Estimated by a model fitted to DFT

Q: What does surrogate r2SCAN+rVV10 give for the orthorhombic Rh<sub>2</sub>S<sub>3</sub>(100)/hexagonal SrAgP(10-10) interface?
A: The interface separation energy is 1.16 J/m².

Q: What does surrogate r2SCAN+rVV10 give for the δ-NbN(100)/hexagonal Sm(0001) interface?
A: The interface separation energy is 2.41 J/m².

Q: What does surrogate r2SCAN+rVV10 give for P63/mmc PdTe(0001) on Im-3m W(110)?
A: The interface separation energy is 3.44 J/m².

Task: estimate the surrogate r2SCAN+rVV10 result for the β-Mo<sub>2</sub>N(101)/hexagonal NbN(10-10) interface.
Answer: interface separation energy 3.43 J/m²

Task: estimate the surrogate r2SCAN+rVV10 result for the hexagonal TaSi<sub>2</sub>(0001)/cubic FeNi<sub>3</sub>(100) interface.
Answer: interface separation energy 5.48 J/m²

Task: estimate the surrogate r2SCAN+rVV10 result for the orthorhombic BaMgF<sub>4</sub>(010)/hexagonal SrCuAs(10-10) interface.
Answer: interface separation energy 0.43 J/m²

Task: estimate the surrogate r2SCAN+rVV10 result for the tetragonal CuAl<sub>2</sub>(110)/hexagonal Ta<sub>2</sub>GaC(0001) interface.
Answer: interface separation energy 4.04 J/m²

Task: estimate the surrogate r2SCAN+rVV10 result for the hexagonal Co(0001)/hexagonal AlB<sub>2</sub>(10-12) interface.
Answer: interface separation energy 3.84 J/m²

Task: estimate the surrogate r2SCAN+rVV10 result for P-3m1 BaMg2P2(0001) on Fd-3m Ge(111).
Answer: interface separation energy 1.12 J/m²

Q: What does surrogate r2SCAN+rVV10 give for the tetragonal YB<sub>4</sub>(100)/hexagonal MoS<sub>2</sub>(0001) interface (remark: this method failed a lab check: work of separation)?
A: The interface separation energy is 0.95 J/m².

Q: What does surrogate r2SCAN+rVV10 give for the cubic PtSn<sub>2</sub>(110)/bcc V(110) interface?
A: The interface separation energy is 3.1 J/m².

Q: What does surrogate r2SCAN+rVV10 give for the fcc Al(110)/tetragonal Mo<sub>5</sub>Ge<sub>3</sub>(110) interface?
A: The interface separation energy is 3.07 J/m².

Q: What does surrogate r2SCAN+rVV10 give for the bcc Cs(110)/C15 YNi<sub>2</sub>(110) interface?
A: The interface separation energy is 0.78 J/m².

Q: What does surrogate r2SCAN+rVV10 give for the fcc Au(111)/AlB2-type YSi<sub>2</sub>(10-11) interface?
A: The interface separation energy is 2.08 J/m².

Task: estimate the surrogate r2SCAN+rVV10 result for the cubic V<sub>3</sub>Sb(100)/D0a TaNi<sub>3</sub>(010) interface.
Answer: interface separation energy 4.5 J/m²

Q: What does surrogate r2SCAN+rVV10 give for the tetragonal FePd(001)/cubic Pd<sub>3</sub>Sn(111) interface?
A: The interface separation energy is 3.44 J/m².

Q: What does surrogate r2SCAN+rVV10 give for P-3m1 Ni2In3(01-11) on Fm-3m Al(110)?
A: The interface separation energy is 2.01 J/m².

Q: What does surrogate r2SCAN+rVV10 give for the trigonal Hf<sub>2</sub>N<sub>2</sub>S(0001)/orthorhombic CsCuO(110) interface?
A: The interface separation energy is 0.4 J/m².

Q: What does surrogate r2SCAN+rVV10 give for Fm-3m BaF2(110) on Fm-3m MnS(100)?
A: The interface separation energy is 0.59 J/m².

Task: estimate the surrogate r2SCAN+rVV10 result for Al(111) on Bi<sub>2</sub>O<sub>3</sub>(−101) (remark: this method failed a lab check: a work of adhesion's change between two substrates).
Answer: work of interfacial separation per unit area 1.15 J/m²

Task: estimate the surrogate r2SCAN+rVV10 result for Pm-3m ZrRh3(111) on Fm-3m LiF(100) (remark: this method failed a lab check: work of separation).
Answer: interface separation energy 0.68 J/m²

Q: What does surrogate r2SCAN+rVV10 give for the cubic InP(110)/hexagonal WS<sub>2</sub>(0001) interface?
A: The interface separation energy is 0.24 J/m².

Task: estimate the surrogate r2SCAN+rVV10 result for the fcc Rh(100)/hexagonal Be(10-11) interface.
Answer: interface separation energy 5.37 J/m²

Task: estimate the surrogate r2SCAN+rVV10 result for the WC-type ZrTe(10-10)/hexagonal SrAgP(10-10) interface (remark: this method failed a lab check: work of separation).
Answer: interface separation energy 0.57 J/m²

Task: estimate the surrogate r2SCAN+rVV10 result for fcc Au(100) deposited on rhombohedral LiCoO2(0001) (remark: this method failed a lab check: work of separation).
Answer: interface separation energy 0.97 J/m²

Task: estimate the surrogate r2SCAN+rVV10 result for the orthorhombic YGe(001)/orthorhombic BiF<sub>3</sub>(010) interface (remark: this method failed a lab check: work of separation).
Answer: interface separation energy 1.71 J/m²

Q: What does surrogate r2SCAN+rVV10 give for the cubic TmAu(100)/Mn5Si3-type Y<sub>5</sub>Si<sub>3</sub>(10-10) interface?
A: The interface separation energy is 2.86 J/m².

Task: estimate the surrogate r2SCAN+rVV10 result for the hexagonal Zr<sub>5</sub>Si<sub>3</sub>(0001)/hexagonal Ta<sub>4</sub>AlC<sub>3</sub>(0001) interface.
Answer: interface separation energy 4.31 J/m²

Q: What does surrogate r2SCAN+rVV10 give for the orthorhombic ScAlN<sub>2</sub>(010) [wurtzite (10-10)]/rhombohedral KPrO<sub>2</sub>(10-14) interface?
A: The interface separation energy is 1.09 J/m².

Q: What does surrogate r2SCAN+rVV10 give for the L12 HfIr<sub>3</sub>(100)/monoclinic Bi<sub>2</sub>In<sub>4</sub>S<sub>9</sub>(100) interface (remark: this method failed a lab check: work of separation)?
A: The interface separation energy is 2.81 J/m².

Task: estimate the surrogate r2SCAN+rVV10 result for Fm-3m BaSe(100) on Pnma GeS(001).
Answer: interface separation energy 0.32 J/m²

Q: What does surrogate r2SCAN+rVV10 give for the cubic LaMg<sub>2</sub>(111)/hexagonal FeSn(10-10) interface?
A: The interface separation energy is 2.25 J/m².